At the ML-r²SCAN level, a-Se58Ge24In12P6 (remark: a learned potential made the glass) shows a dielectric constant κ (static) of 14.0.

According to ML-r²SCAN, amorphous CaO/P2O5-doped SiO2 (14.6 mol% CaO and 4.2 mol% P2O5) (remark: a learned potential made the glass) has a dielectric constant κ (static) of 5.00.

According to ML-r²SCAN, a-Ta2O5-PbO-TiO2 (38.8 mol% PbO and 17.3 mol% TiO2, balance Ta2O5) (remark: a learned potential made the glass) has a dielectric constant κ (static) of 21.4.

At the ML-r²SCAN level, a-SnO2-ZnO-HfO2-Ga2O3 (27.2 mol% ZnO, 25 mol% HfO2 and 8.7 mol% Ga2O3, balance SnO2) (remark: a learned potential made the glass) shows a dielectric constant κ (static) of 15.2.

At the ML-r²SCAN level, a-GeO2-HfO2-TiO2-WO3 (25 mol% HfO2, 11 mol% TiO2 and 9 mol% WO3, balance GeO2) (remark: a learned potential made the glass) shows a dielectric constant κ (static) of 9.7.

According to ML-r²SCAN, a-Si0.74Hf0.26O0.74N0.84 (remark: a learned potential made the glass) has a dielectric constant κ (static) of 9.9.

At the ML-r²SCAN level, a-In0.43Al0.31Ga0.26O1.5 (remark: a learned potential made the glass) shows a dielectric constant κ (static) of 12.5.

At the ML-r²SCAN level, amorphous Zr63Ni37 oxynitride with 50% N (remark: a learned potential made the glass) shows a dielectric constant κ (static) of 25.9.

According to ML-r²SCAN, a-GeO2-In2O3-Ga2O3-Ta2O5 (23.7 mol% In2O3, 14.1 mol% Ga2O3 and 10.4 mol% Ta2O5, balance GeO2) (remark: a learned potential made the glass) has a dielectric constant κ (static) of 12.4.

According to ML-r²SCAN, amorphous Si81Sr13Zr6 oxynitride with 21% N (remark: a learned potential made the glass) has a dielectric constant κ (static) of 6.87.

According to ML-r²SCAN, a-PbO-ZrO2-La2O3 (29 mol% ZrO2 and 3.6 mol% La2O3, balance PbO) (remark: a learned potential made the glass) has a dielectric constant κ (static) of 21.4.

At the ML-r²SCAN level, a-Te72Sb12P11Si5 (remark: a learned potential made the glass) shows a dielectric constant κ (static) of 33.4.